Rough figures, taken from calculations and perturbed at random

According to approximate HSE06, a vacant Si site and B substituting for C on neighbouring sites in 4H-SiC (remark: B_C–v_Si(-1) can rearrange into a lower defect; B_C–v_Si can rearrange into a lower defect; v_Si can rearrange into a lower defect) has a binding energy (positive if they attract) (B_C(-1) + v_Si(0) → B_C–v_Si(-1)) of 1.74 eV.

According to approximate HSE06, the 1NN complex of the Al_C substitutional defect with S occupying one C site in C (Fd-3m) has a ε(0/-1) referenced to the valence band edge of 4.96 eV.

According to approximate HSE06, a F_O substitution paired with substitutional Ti on the Hf sublattice in ferroelectric orthorhombic HfO2 has a (+1/0) level measured from the valence band maximum of 2.77 eV.

At the approximate r2SCAN level, the +1 state of interstitial Zr atoms in ZnSe (zinc-blende, unpaired electrons: 3) (remark: The search reached its limit of time before it had tried every likely hop, so a lower path is likelier than usual; If the spin changes on the way, to 1 unpaired electrons, the barrier in r2SCAN could be as low as 0.78 eV) shows an energy barrier for diffusion (excluding formation) (in all three dimensions) of 1.26 eV.